Crystal	Space group	Method	Static k value
Y₅Mo₂O₁₂	P2₁/m	ML-r²SCAN+U and HSE06	18